Learned estimates of DFT results for real and hypothetical materials (not first-principles results).

| formula | space group | system | method | surface energy γ [J/m^2] |
|---|---|---|---|---|
| palladium indium antimonide Pd2InSb | No. 6 | (1 1 1) facet | ML-DFT-r2SCAN | 0.89 |
| Ba1 C1 O3(0 0 1) surface | No. 62 | - | ML-DFT-r2SCAN | 0.46 |
| barium strontium lead oxide BaSrPb2O6 | No. 31 | (0 1 0) facet | ML-DFT-r2SCAN | 0.95 |
| scandium hafnium sulfide Sc2HfS5 | No. 12 | (0 0 1) facet | ML-r2SCAN+rVV10 | 0.48 |
| B1 Co1 Mg1 O4(2 1 0) surface | No. 62 | - | ML-DFT-r2SCAN | 1.44 |
| sodium cadmium gallium oxide NaCd2GaO4 | No. 8 | (0 1 0) facet | ML-DFT-r2SCAN | 0.89 |
| yttrium tungsten germanide YW3Ge2 | No. 191 | (11-20) facet | ML-DFT-r2SCAN | 1.84 |
| strontium chromium silicide Sr2Cr5Si3 | No. 99 | (1 1 3) facet | ML-DFT-r2SCAN | 1.16 |